Surrogate-model predictions

{"formula": "MgCu2-type NdPt2(100) on top of hexagonal WS2(0001)", "xc": "estimated r2SCAN+rVV10", "remark": "this method failed a lab check: work of separation", "work of separation W_sep [J/m2]": 1.05}
{"formula": "Cu(111)/CaSnO3(001)", "xc": "estimated r2SCAN+rVV10", "remark": "this method failed a lab check: a work of adhesion's change between two substrates", "work of separation W_sep [J/m2]": 1.45}